Estimates for ideal, clean interfaces

Co2AlSi2(0001) on top of silver molybdate (111) by surrogate r²SCAN+rVV10 (remark: this method failed a lab check: work of separation) -> ideal work of separation (W_sep) 1.28 J/m²
zinc telluride (110) on top of magnesium fluoride (110) by surrogate r²SCAN+rVV10 -> ideal work of separation (W_sep) 0.22 J/m²
ruthenium(0001) on top of titanium disulfide (0001) by surrogate r²SCAN+rVV10 (remark: this method failed a lab check: work of separation) -> ideal work of separation (W_sep) 1.71 J/m²
TmMg(100) on top of zinc aluminate (100) by surrogate r²SCAN+rVV10 (remark: this method failed a lab check: work of separation) -> ideal work of separation (W_sep) 3.82 J/m²
niobium nitride (001)–AgMg(110) interface by surrogate r²SCAN+rVV10 (remark: this method has passed no lab check, and failed one on pairs that react) -> separation work 1.43 J/m²
F-43m NiMnSb(100) on P43212 ZnP2(001) by surrogate r²SCAN+rVV10 (remark: this method failed a lab check: work of separation) -> ideal work of separation (W_sep) 1.75 J/m²
scandium diboride (11-20) on top of potassium sulfide (110) by surrogate r²SCAN+rVV10 (remark: this method failed a lab check: work of separation) -> ideal work of separation (W_sep) 1.19 J/m²
Ti2InN(0001) on top of scandium antimonide (100) by surrogate r²SCAN+rVV10 -> ideal work of separation (W_sep) 2.83 J/m²
ruthenium(0001) on top of yttrium monosilicide (010) by surrogate r²SCAN+rVV10 -> ideal work of separation (W_sep) 2.98 J/m²
titanium dioxide (100) [P42/mnm] on top of Ho2O2Se(01-11) by surrogate r²SCAN+rVV10 -> ideal work of separation (W_sep) 0.89 J/m²
ruthenium(0001) on top of titanium monosilicide (110) by surrogate r²SCAN+rVV10 -> ideal work of separation (W_sep) 4.23 J/m²
P63/mmc GaS(0001) on I-42d CuAlS2(101) by surrogate r²SCAN+rVV10 -> ideal work of separation (W_sep) 0.18 J/m²
P-3m1 Ag2F(10-10) on P4/mbm YB4(100) by surrogate r²SCAN+rVV10 -> ideal work of separation (W_sep) 2.41 J/m²
iridium(111) on top of lead telluride (110) by surrogate r²SCAN+rVV10 (remark: this method failed a lab check: work of separation) -> ideal work of separation (W_sep) 1.58 J/m²
Fm-3m PrN(100) on P-3c1 Mg4Nb2O9(0001) by surrogate r²SCAN+rVV10 -> ideal work of separation (W_sep) 1.25 J/m²
Pnma HfSi(110) on I41/amd TiO2(101) by surrogate r²SCAN+rVV10 (remark: this method failed a lab check: work of separation) -> ideal work of separation (W_sep) 1.35 J/m²
bismuth iridate (110) on top of YPt3(110) by surrogate r²SCAN+rVV10 -> ideal work of separation (W_sep) 3.02 J/m²
yttrium sesquicarbide (100) on top of rubidium selenide (110) by surrogate r²SCAN+rVV10 (remark: this method failed a lab check: work of separation) -> ideal work of separation (W_sep) 0.71 J/m²
gold(100) on top of titanium diboride (10-11) by surrogate r²SCAN+rVV10 -> ideal work of separation (W_sep) 2.86 J/m²
actinium oxychloride (001) on top of calcium bromide (010) by surrogate r²SCAN+rVV10 -> ideal work of separation (W_sep) 0.5 J/m²
P3121 Te(10-10) on R-3 Ba2BiSbO6(10-14) by surrogate r²SCAN+rVV10 -> ideal work of separation (W_sep) 0.34 J/m²
P42/mnm MgTa2O6(101) on R-3c AlF3(01-12) by surrogate r²SCAN+rVV10 -> ideal work of separation (W_sep) 1.23 J/m²
bcc tungsten(100) on top of hafnium digermanide (001) by surrogate r²SCAN+rVV10 -> ideal work of separation (W_sep) 4.59 J/m²
P-6m2 LiPd(10-11) on Fd-3m LaPt2(111) by surrogate r²SCAN+rVV10 -> ideal work of separation (W_sep) 2.69 J/m²